Learned estimates of DFT results for materials that may not exist.

Compound & Symmetry & Case & Functional & Remark & Result \\
\hline
C$_{8}$Hf$_{12}$Sb$_{2}$Ti$_{9}$ & C2/m, monoclinic & - & ML-DFT (r2SCAN) & - & plasma frequency ω$_{p}$ 2.20 eV \\
BaBiZr & I4/mmm, tetragonal & (110) face & ML-r2SCAN+rVV10 & - & work function Φ 2.91 eV \\
PdSn$_{2}$Tl$_{6}$ & Fm$\bar{3}$m, cubic & - & ML-r2SCAN+rVV10 & - & bulk modulus B$_{0}$ 45.1 GPa \\
B$_{9}$Pd$_{3}$Ta$_{2}$ & P6/mmm, hexagonal & - & ML-DFT (r2SCAN) & - & shear modulus of elasticity 108 GPa \\
amorphous 56.2B$_{2}$O$_{3}$–26.6MgO–9.4SiO$_{2}$–7.8CaO (mol%) & - & - & ML-r2SCAN+rVV10 & a learned potential made the glass & Young's modulus of elasticity 52.3 GPa \\
V6Ga2C & I4/mmm & (101) surface & ML-DFT (r2SCAN) & - & work function Φ 4.29 eV \\
O$_{2}$Rb$_{2}$ & Immm, orthorhombic & (011) face & ML-DFT (r2SCAN) & - & ionization potential 1.68 eV \\
Cs$_{2}$Mn$_{3}$Te$_{4}$ & Ibam, orthorhombic & Te$_\text{i}$ center, in the growth that favours it most & ML-r2SCAN+rVV10 with HSE06 band edges & further charges may be stable & formation energy for E$_{F}$ in the middle of the band gap 1.27 eV \\